ML estimates for materials that may not exist.

formula & space group & case & functional & remark & result \\
\hline
ZnTe (001)–TaPd$_{3}$ interface & - & - & ML-r2SCAN with HSE06 band edges & this method failed a lab check & barrier height Φ$_{Bn}$ 1.34 eV \\
In0.0625Al0.125Ga0.8125As/In0.5Al0.5As0.0625P0.9375 on InP(001) & - & - & ML-HSE06+SOC & this method failed a lab check & valence band offset (In$_{0.0625}$Al$_{0.125}$Ga$_{0.8125}$As relative to In$_{0.5}$Al$_{0.5}$As$_{0.0625}$P$_{0.9375}$) 0.61 eV \\
cesium lead mercury fluoride Cs$_{2}$PbHgF$_{6}$ & Fm$\bar{3}$m & absolute temperature 300 K & ML-r2SCAN+U & - & phonon thermal conductivity of the isotopically pure crystal 0.78 W/(m·K) \\
C$_{2}$Zr$_{4}$O$_{3}$N$_{3}$ & P$\bar{3}$m1 & - & ML-r²SCAN & - & estimated bandgap 0.00 eV \\